Estimates for ideal, clean interfaces

Formula; Theory; Remark; Work of separation [J/m²]
film of GaF₃ (101̄4) on Cu₃TaTe₄ (110); ML-r²SCAN+rVV10; -; 0.67
film of NaI (100) on NaHF₂ (011̄2); ML-r²SCAN+rVV10; -; 0.26
film of ScPd₃ (100) on BaCu₂O₂ (101); ML-r²SCAN+rVV10; this method failed a lab check: work of separation; 1.5
film of NiB (010) on Co₂Si (001); ML-r²SCAN+rVV10; -; 3.41
film of AlB2-type YSi₂ (101̄0) on PbF₂ (110); ML-r²SCAN+rVV10; this method failed a lab check: work of separation; 0.31
film of VNi₃ (112) on SmRh (110); ML-r²SCAN+rVV10; -; 3.56
film of Ti₂GaC (101̄0) on hexagonal GaN (101̄0); ML-r²SCAN+rVV10; this method failed a lab check: work of separation; 1.62
Pm-3m ErMg(110) on Ibam Ba2ZnSb2(011); ML-r²SCAN+rVV10; this method failed a lab check: work of separation; 1.34
film of ZrTe (101̄0) on Ir₂Si (100); ML-r²SCAN+rVV10; -; 2
N-terminated Ti₃AlN (001)/Hf (0001) interface; ML-r²SCAN+rVV10; this method has passed no lab check, and failed one on pairs that react; 3.71
Pm-3m Pd3Sn(100) on P63/mmc Zr(0001); ML-r²SCAN+rVV10; -; 4.94
film of AuSn (101̄1) on BeF₂ (101̄1); ML-r²SCAN+rVV10; this method failed a lab check: work of separation; 0.49